Estimates, from a fitted model

ML-estimated work function Φ [electron volts]
Bi$_{2}$Se$_{2}$S is 5.3
Ti$_{6}$As$_{5}$ is 4.1
Tb$_{0.51}$Y$_{0.49}$RhAs$_{5}$ is 4.6
GeH$_{6}$CBr$_{3}$N is 4.8
Dy0.25Ce0.75B6.2 is 2.7
Li$_{2}$TeH$_{6}$ is 4.6
La$_{0.31}$Eu$_{0.69}$B$_{6}$ is 3.1
KAl (space group P-43n) is 2.2
ZnTe2 is 4.9
Pt0.97S1.9O0.1 is 5.4
SrTlHg is 3.4
ordered BSe$_{0.5}$S$_{0.5}$ is 5.5
BiSbTeS2 is 5.3